Estimates, from a fitted model

Nb0.99Rh0.01 has an ML-estimated Knoop hardness that is 1.4 GPa.